Estimates, from a fitted model

For each compound: ML-estimated highest optical phonon frequency [cm^-1]; ML-estimated atomic volume [Å³]; ML-estimated bulk modulus [gigapascals]; ML-estimated Debye characteristic temperature [K]
Mg4Fe2HgBr14 298 28 19.7 157
CdPt3O4 624 12.2 231 303
Ba₂MnP₂ 322 29 40.5 238
MgSPb2O6 1123 14.1 59 279
AlAgS2O8 1306 11.8 58 428
AsFeO₃ 838 12.8 71 378
LiNi0.87Mn1.13O4 657 9.7 119 490
Ba6Na4Cu3Te5O26 795 14.1 85 352
Tb₂Pb₂O₇ 663 13.7 165 373
Zr₄O₃ 504 14.0 186 442
tetragonal K₂Ti₃Bi₂O₁₀ (I4/mmm) 818 13.2 88 391
KInH₂CO₅ 2836 11.7 44.1 353
tetragonal NaGe₂Au (P4/mmm) 271 21 47.8 207
Te₂Pt(IO₃)₆ 828 16.0 36.3 225
rhombohedral BaFeO₂ (R3̄m) 585 16.0 90 334
LiSm3F10 525 12.6 85 357
Ti₀.₉₆Ta₀.₀₄O₂ 833 10.8 203 703
tetragonal BaRuSe₄ (I4₁/a) 286 27 38.1 182
CuO₆SeSr₂ 808 12.7 103 371
Al₂PdLi₂ 456 14.6 72 383
La₄HgO₇ 584 16.7 112 309
CuN₂Cl 1493 17.2 22.9 213
Si₀.₉₈Bi₀.₀₂H₀.₀₁₉O₁.₉₈₄ 1283 13.2 52 554
SrV₂O₄ 693 11.7 146 512
Al₃P 416 18.6 70 477
Rb₂NaTe(CY)₆ 921 21 63 285
cubic SiV₄Se₈ (F4̄3m) 460 20 74 275
CuSn(PO₄)₂ 1237 11.9 73 456
CsTiPO₅ 1144 14.7 80 450
BaLiGa₃Se₄S₂ 423 24 38.1 237
Si₂B₂O₇ 1398 10.9 80 703
Na₃ScO₃ 584 13.9 71 513